CsNbB2O6 (Pmn21) by ML-r2SCAN => effective mass of electrons 1.18 mₑ
InP<sub>0.875</sub>As<sub>0.125</sub>–Al<sub>0.1875</sub>In<sub>0.8125</sub>P heterointerface, (001) orientation, at the in-plane lattice constant of InP by ML-HSE06 + SOC (remark: this method failed a lab check) => E<sub>v</sub>(InAs<sub>0.125</sub>P<sub>0.875</sub>) - E<sub>v</sub>(In<sub>0.8125</sub>Al<sub>0.1875</sub>P) 0.13 eV